Rough figures, taken from calculations and perturbed at random

approximate HSE06 gives the 1NN complex of the In_Hf substitutional defect with Sr occupying one Hf site in monoclinic HfO2 (remark: the host may rearrange around In_Hf–Sr_Hf(0); the host may rearrange around Sr_Hf(0)) a E_B (neutral) of 0.71 eV.